ML-HSE06, on the structure from r2SCAN predicts that YWN3 in C2/m has a HSE06 electronic dielectric constant of 6.58.